| Formula | Method | Remark | Work of separation per unit area [J/m^2] |
|---|---|---|---|
| P63/mmc Hf(0001) on R-3c AlF3(01-12) | ML-r2SCAN+rVV10 | this method failed a lab check | 1.27 |
| cubic CuAu3(100) grown on orthorhombic La2TiO5(010) | ML-r2SCAN+rVV10 | this method failed a lab check | 1.10 |
| tetragonal Zn3P2(101) grown on cubic Ir2P(100), fit 2 | ML-r2SCAN+rVV10 | this method failed a lab check | 3.29 |
| cubic BaTe(100) grown on monoclinic Nb2O5(100) | ML-r2SCAN+rVV10 | this method failed a lab check | 0.58 |
| cubic LaCd(100) grown on orthorhombic ZrSi2(010) | ML-r2SCAN+rVV10 | this method failed a lab check | 3.70 |
| cubic TiN(100) grown on tetragonal ZnCN2(110), fit 2 | ML-r2SCAN+rVV10 | this method failed a lab check | 0.75 |
| orthorhombic CoGe2(110) grown on rhombohedral Sr2NBr(10-14) | ML-r2SCAN+rVV10 | this method failed a lab check | 1.36 |
| P-43m Cu3NbSe4(110) on I-42d AgGaTe2(110) | ML-r2SCAN+rVV10 | this method failed a lab check | 0.57 |
| F-43m GaAs(111)B on P3121 GeO2(10-10) | ML-r2SCAN+rVV10 | this method failed a lab check | 1.79 |
| P4/nmm WO3(001) on P42/mnm SnO2(101) | ML-r2SCAN+rVV10 | this method failed a lab check | 0.94 |
| tetragonal In(101) grown on tetragonal NbTe4(100) | ML-r2SCAN+rVV10 | this method failed a lab check | 0.67 |
| orthorhombic ScAlN2(010) [wurtzite (10-10)] grown on trigonal CaMg2As2(0001) | ML-r2SCAN+rVV10 | this method failed a lab check | 1.51 |
| cubic Pd(110) grown on rhombohedral RbNdSe2(10-11) | ML-r2SCAN+rVV10 | this method failed a lab check | 1.47 |
| tetragonal CaHBr(001) grown on cubic SrMnO3(100) | ML-r2SCAN+rVV10 | this method failed a lab check | 0.46 |
| orthorhombic AlGaN2(110) [wurtzite (10-10)] grown on orthorhombic SrSnO3(010) | ML-r2SCAN+rVV10 | this method failed a lab check | 2.92 |
| orthorhombic BaPd(010) grown on orthorhombic TaVO5(100) | ML-r2SCAN+rVV10 | this method failed a lab check | 1.28 |
| cubic Pt(100) grown on rhombohedral KTbS2(10-11) | ML-r2SCAN+rVV10 | this method failed a lab check | 1.57 |
| cubic HoRh(110) grown on trigonal Ba3MgNb2O9(01-11) | ML-r2SCAN+rVV10 | this method failed a lab check | 1.99 |
| tetragonal Gd2BiO2(101) grown on cubic SiC2N4(111) | ML-r2SCAN+rVV10 | this method failed a lab check | 1.31 |
| cubic NaF(100) grown on hexagonal CoSn(10-10) | ML-r2SCAN+rVV10 | this method failed a lab check | 0.44 |
| hexagonal Zr(0001) grown on tetragonal ZnCN2(100) | ML-r2SCAN+rVV10 | this method failed a lab check | 2.39 |
| cubic InP(110) grown on cubic Cu3NbSe4(100) | ML-r2SCAN+rVV10 | this method failed a lab check | 0.69 |
| monoclinic TaAs2(10-1) grown on hexagonal WC(10-10) | ML-r2SCAN+rVV10 | this method failed a lab check | 1.87 |
| tetragonal InBi(001) grown on tetragonal PtS(101) | ML-r2SCAN+rVV10 | this method failed a lab check | 0.90 |